AlPO3Se (P1) was studied in ML-r²SCAN, where its hole effective mass m<sub>p</sub>* equals 3.9 m0.
NbLiCs<sub>2</sub>S<sub>4</sub> (P-1) was studied in ML-r2SCAN+rVV10, where its bulk elastic modulus equals 18.2 GPa.
Within ML-HSE06+SOC, the GaAs/Cd<sub>0.125</sub>Mg<sub>0.875</sub>Se heterojunction (substrate: InP(001)) (remark: this method failed a lab check) is found to have a band offset VBM(GaAs) − VBM(Cd<sub>0.125</sub>Mg<sub>0.875</sub>Se) of 1.76 eV.
Within ML-r2SCAN with HSE06 band edges, Ca on Li's site in Li3PO4 (Pmn21) (in the growth that favours it most) (remark: further charges may be stable) is found to have an E<sub>form</sub> (E<sub>F</sub> at midgap) of 0.91 eV.
Within ML-r²SCAN, MgAgPO<sub>4</sub> (Cmcm) is found to have a hole effective mass m<sub>p</sub>* of 2.00 m0.
SrMnP4O12 (C2/c) was studied in ML-r2SCAN+U, where its predicted VBM–CBM gap equals 4.81 eV.
Within ML-r²SCAN, a (0001) slab of Be<sub>4</sub>Mo<sub>3</sub>C<sub>5</sub> (P-6m2) is found to have a surface energy per unit area of 1.97 J m⁻².
Within ML-r2SCANh, a neutral N vacancy defect (Va<sub>N</sub>) in VN (vanadium nitride) (Fm-3m) (nitrogen-rich environment) is found to have an E<sub>f</sub> of 1.76 eV.
Zn(0001) on ZnF<sub>2</sub>(110) was studied in ML-r2SCAN+rVV10 (remark: this method failed a lab check), where its W<sub>sep</sub> equals 0.44 J m⁻².
a film of a-Sc<sub>0.8</sub>Si<sub>0.2</sub>O<sub>1.16</sub>N<sub>0.29</sub> on 4H-SiC was studied in ML-r2SCAN with hybrid band edges (remark: a learned potential made the glass; this method failed a lab check), where its conduction-band offset ΔE<sub>c</sub> (Sc<sub>0.8</sub>Si<sub>0.2</sub>O<sub>1.16</sub>N<sub>0.29</sub> relative to 4H-SiC) equals 0.78 eV.
a film of a-Hf<sub>0.8</sub>Sn<sub>0.2</sub>O<sub>1.22</sub>N<sub>0.52</sub> on Ge was studied in ML-r2SCAN with hybrid band edges (remark: a learned potential made the glass; this method failed a lab check), where its conduction-band offset ΔE<sub>c</sub> (Hf<sub>0.8</sub>Sn<sub>0.2</sub>O<sub>1.22</sub>N<sub>0.52</sub> relative to Ge) equals 1.41 eV.
glassy S<sub>54</sub>As<sub>29</sub>Si<sub>17</sub> was studied in an ML model of a learned potential, where its dens. equals 2.43 g/cm^3.
Within ML-r2SCAN+rVV10, C10H14ClMnN5O5 (P-1) is found to have an electron effective mass m* of 7.1 m0.
Pt(111) on Ti-ended CaTiO<sub>3</sub>(010) was studied in ML-r2SCAN+rVV10 with HSE06 band edges, where its barrier height Φ<sub>Bn</sub> equals 1.11 eV.
Within ML-r²SCAN, Zn-doped Co at 750 K is found to have a GB segregation free energy of -0.16 eV.
Within ML-r²SCAN, Cd<sub>3</sub>Mg<sub>2</sub>Se<sub>3</sub>S<sub>2</sub> (P-4m2) is found to have a lattice contribution to the thermal conductivity at 300 K (directional average, single isotope per element, r2SCAN + BTE) of 6.3 W/(m·K).
Co<sub>2</sub>Ga<sub>3</sub> (C2/m) was studied in ML-r²SCAN, where its plasma frequency equals 3.27 eV.
Pt<sub>3</sub>LaB<sub>2</sub> (P6/mmm) was studied in ML-r²SCAN, where its electrical resistivity at 300 K equals 55 μΩ-cm.
Within ML-r2SCAN and r2SCAN+rVV10, BeGeS<sub>3</sub> (P2<sub>1</sub>/c) is found to have a static ε<sub>r</sub> of 7.6.
A (100) slab of Al<sub>3</sub>Y<sub>5</sub>B<sub>4</sub> (C2/m) was studied in ML-r²SCAN, where its workfunction equals 3.35 eV.
Within ML-RPBE, a (100) slab of NiAgCu (F-43m) is found to have a C adsorption energy (RPBE) of 2.79 eV.
Pd(111) on LiGaO<sub>2</sub>(100) was studied in ML-r2SCAN+rVV10 with HSE06 band edges, where its barrier height Φ<sub>Bn</sub> equals 2.28 eV.
Ru<sub>4</sub>In<sub>2</sub>Zn<sub>2</sub>AlLi<sub>4</sub> (I4/mmm) was studied in ML-PBEsol, where its electrical resistivity at 300 K equals 19.5 μΩ-cm.
TaZrLaO<sub>6</sub> (P-31c) was studied in ML-r²SCAN, where its high-frequency dielectric constant equals 4.21.
A dilute Cu solute in Bi (R-3m) was studied in ML-r2SCAN+rVV10, where its enthalpy of dissolution of the solute from its elemental form equals 1.65 eV.
Within ML-r²SCAN, a (010) slab of AlGaCu<sub>2</sub>Te<sub>4</sub> (Pmn2<sub>1</sub>) (from the bulk band edges) is found to have an E<sub>vac</sub> − E<sub>VBM</sub> of 4.62 eV.
Within ML-r²SCAN, the interface between Mo<sub>3</sub>Ta and a-SiO<sub>2</sub> (remark: a learned potential made the glass) is found to have an unrelaxed W<sub>ad</sub> of 1.98 J m⁻².
InSiPSe4O2 (P-4) was studied in ML-r2SCAN+rVV10, where its formation energy per atom equals -1.03 eV per atom.
Within ML-r2SCAN+rVV10 with HSE06 band edges, a HfZrO<sub>4</sub>(001) [P2<sub>1</sub>] [ferroelectric hafnia (100)]/Sr<sub>3</sub>Sn<sub>2</sub>O<sub>7</sub>(100) [Cmcm] junction is found to have a band offset VBM(HfZrO<sub>4</sub>) − VBM(Sr<sub>3</sub>Sn<sub>2</sub>O<sub>7</sub>) of -0.25 eV.
Within ML-r2SCAN+rVV10 with HSE06 band edges, Na(110) [Im-3m]/ScAlO<sub>3</sub>(001) [Pnma] (remark: this method failed a lab check) is found to have a barrier height Φ<sub>Bn</sub> of 2.17 eV.
Within ML-r²SCAN, NbZrGe (Pnma) is found to have a bulk elastic modulus of 156 GPa.
Within ML-r²SCAN, InHfLa<sub>8</sub>Sb<sub>5</sub>O<sub>24</sub> (P312) is found to have a high-frequency dielectric constant of 4.67.